Estimates for ideal, clean interfaces

Formula	Functional	Remark	W_sep [J/m2]
I4/m Ta4N5(001) on P63/mmc Zn(0001)	ML-predicted r2SCAN+rVV10	-	1.31
orthorhombic Ni2Ge(101) on orthorhombic Co2Si(101)	ML-predicted r2SCAN+rVV10	-	5.22
I-42d CdSnP2(101) on Cmcm BaZnOS(110)	ML-predicted r2SCAN+rVV10	-	0.99
Pd(001)–LiAlO2(100) interface	ML-predicted r2SCAN+rVV10	this method failed a lab check: a work of adhesion's change between two substrates	0.81
orthorhombic Cr3C2(001) on double perovskite Ca3WO6(010)	ML-predicted r2SCAN+rVV10	this method failed a lab check: work of separation	2.27
tetragonal Ba2ZrO4(001) on 1:2 ordered perovskite Ba3MgNb2O9(01-11)	ML-predicted r2SCAN+rVV10	-	2.77
tetragonal TaMoN(001) on MAX-phase Ti2GaN(0001)	ML-predicted r2SCAN+rVV10	-	3.38
Y(0001) on ZnO(10−10) (wurtzite structure)	ML-predicted r2SCAN+rVV10	this method failed a lab check: a work of adhesion's change between two substrates	2.42
Cmce LaOS(201) on Fm-3m ZrO2(111)	ML-predicted r2SCAN+rVV10	-	1.07
rhombohedral NaLuS2(10-14) on tetragonal ZrO2(001)	ML-predicted r2SCAN+rVV10	-	0.8
Fm-3m Pt(100) on Fm-3m Ca(111)	ML-predicted r2SCAN+rVV10	-	4
hexagonal Ru(10-11) on hexagonal AlN(10-10)	ML-predicted r2SCAN+rVV10	this method failed a lab check: work of separation	2.83
tetragonal Ta2Ni(101) on bcc Li(100)	ML-predicted r2SCAN+rVV10	-	2.65
orthorhombic NiSi(011) on tetragonal ZrH2(101)	ML-predicted r2SCAN+rVV10	-	2.44
cubic LuMg(100) on bcc K(100)	ML-predicted r2SCAN+rVV10	-	0.59
orthorhombic Pd7Se4(010) on tetragonal Ga2Te5(100)	ML-predicted r2SCAN+rVV10	this method failed a lab check: work of separation	1.02
cubic Pd13Te3(111) on hexagonal CdSe(0001)B	ML-predicted r2SCAN+rVV10	this method failed a lab check: work of separation	1.85
C15 YNi2(110) on cubic Sr3SnO(110)	ML-predicted r2SCAN+rVV10	-	1.99
cubic ScAl3(110) on cubic HoTl(100)	ML-predicted r2SCAN+rVV10	-	2.44
cubic DyH2(111) on cubic PbTe(100)	ML-predicted r2SCAN+rVV10	this method failed a lab check: work of separation	0.94
Ca(001)–Ti-terminated Ti2AlC(0001) interface	ML-predicted r2SCAN+rVV10	this method has passed no lab check, and failed one on pairs that react	2.06
tetragonal Mo3B2(201) on cubic TiPtSn(110)	ML-predicted r2SCAN+rVV10	this method failed a lab check: work of separation	3.84
cubic MgAu(100) on trigonal CaMg2N2(0001)	ML-predicted r2SCAN+rVV10	this method failed a lab check: work of separation	1.24
I4/mcm W5Si3(110) on Pnma BaBr2(101)	ML-predicted r2SCAN+rVV10	this method failed a lab check: work of separation	0.77